Values estimated by a neural network for real and hypothetical materials (not first-principles results)

[ML-r²SCAN+rVV10 with HSE06 band edges] Fd-3m LiZn(100) on F-43m ScPtSb(110), fit 2 (remark: this method failed a lab check): n-type barrier height = 0.85 eV
[ML-r²SCAN+rVV10 with HSE06 band edges] NbPd₃(112)/thulium nitride (100) stack (remark: this method failed a lab check; 4f levels left out): n-type barrier height = -0.12 eV
[ML-r²SCAN+rVV10 with HSE06 band edges] ruthenium dioxide (101)/triclinic HZO(001) [baddeleyite (001)] stack (remark: this method failed a lab check): n-type barrier height = 2.68 eV
[ML-r²SCAN+rVV10 with HSE06 band edges] rhodium silicide (110)/sodium fluoride (100) stack (remark: this method failed a lab check): n-type barrier height = 3.50 eV
[ML-r²SCAN+rVV10 with HSE06 band edges] ZrRh₃(100)/Rb₂PtS₂(011) stack (remark: this method failed a lab check): n-type barrier height = 0.55 eV
[ML-r²SCAN+rVV10 with HSE06 band edges] Fd-3m ZrMo2(110) on C2/m SrBi2O4(100) (remark: this method failed a lab check): n-type barrier height = 0.38 eV
[ML-r²SCAN+rVV10 with HSE06 band edges] Mo₃Ga(110)/lutetium pyrosilicate (010) stack, fit 2 (remark: this method failed a lab check): n-type barrier height = 2.19 eV
[ML-r²SCAN+rVV10 with HSE06 band edges] discandium carbide (01-11)/barium germanate (001) stack (remark: this method failed a lab check): n-type barrier height = 0.11 eV
[ML-r²SCAN+rVV10 with HSE06 band edges] Pm-3m ScPt3(111) on P63/m PrBr3(10-10) (remark: this method failed a lab check; 4f levels left out): n-type barrier height = 1.44 eV
[ML-r²SCAN+rVV10 with HSE06 band edges] Ti₃B₄(001)/barium stannate (110) stack (remark: this method failed a lab check): n-type barrier height = -0.79 eV
[ML-r²SCAN+rVV10 with HSE06 band edges] niobium-germanium(110)/scandium disilicate (010) stack (remark: this method failed a lab check): n-type barrier height = 1.66 eV
[ML-r²SCAN+rVV10 with HSE06 band edges] yttrium dihydride (111)/yttrium disilicate (010) stack (remark: this method failed a lab check): n-type barrier height = 1.86 eV
[ML-r²SCAN+rVV10 with HSE06 band edges] MnIr(110)/InGaAs₂(100) [zincblende (110)] stack (remark: this method failed a lab check): n-type barrier height = -0.16 eV
[ML-r²SCAN+rVV10 with HSE06 band edges] Fm-3m Rh2P(110) on F-43m AlP(110) (remark: this method failed a lab check): n-type barrier height = 0.75 eV
[ML-r²SCAN+rVV10 with HSE06 band edges] dimolybdenum nitride (101)/magnesium aluminate (110) stack (remark: this method failed a lab check): n-type barrier height = 3.00 eV
[ML-r²SCAN+rVV10 with HSE06 band edges] P4/mcc NbTe4(100) on 6H SiC(0001)B (remark: this method failed a lab check): n-type barrier height = 1.38 eV